Machine-learning estimates, not calculations

With ML-estimated r2SCAN+rVV10, we obtain for fluorite-type RaF2(111) with a hexagonal TaB2(10-11) overlayer (remark: this method failed a lab check: work of separation) a work of separation of 1.1 J/m².

Calculations on CsCl-type SmRh(111) with a tetragonal BaNb4O6(001) overlayer with ML-estimated r2SCAN+rVV10 yield a work of separation of 2.5 J/m².

Calculations on cubic HoTe(100) with a hexagonal Zr(10-10) overlayer with ML-estimated r2SCAN+rVV10 yield a work of separation of 2 J/m².

Calculations on orthorhombic Ag2SeO4(001) with a β-Ba2TiO4(010) overlayer with ML-estimated r2SCAN+rVV10 yield a work of separation of 0.9 J/m².

Calculations on tetragonal TiAl(001) with a hexagonal CuS(0001) overlayer with ML-estimated r2SCAN+rVV10 yield a work of separation of 5.5 J/m².

Calculations on perovskite YScO3(100) with a rhombohedral BaTiO3(11-20) overlayer with ML-estimated r2SCAN+rVV10 yield a work of separation of 2.7 J/m².

With ML-estimated r2SCAN+rVV10, we obtain for Fm-3m ThN(100) on I4/mcm Ba3TiS5(001) (remark: this method failed a lab check: work of separation) a work of separation of 0.9 J/m².

Calculations on hexagonal Cd(0001) with a L12 NbRh3(110) overlayer with ML-estimated r2SCAN+rVV10 yield a work of separation of 2.9 J/m².

With ML-estimated r2SCAN+rVV10, we obtain for SnSe(010) [Cmcm] with a cubic AcH2(111) overlayer (remark: this method failed a lab check: work of separation) a work of separation of 0.8 J/m².

With ML-estimated r2SCAN+rVV10, we obtain for P63/mmc WS2(0001) on P-3m1 BaMg2Bi2(0001) a work of separation of 0.4 J/m².

With ML-estimated r2SCAN+rVV10, we obtain for R-3m LiRhO2(10-14) on P42/mnm ZnF2(101) a work of separation of 1.2 J/m².

With ML-estimated r2SCAN+rVV10, we obtain for orthorhombic Hf3AlN(001) with a L12 CuAu3(111) overlayer a work of separation of 3.3 J/m².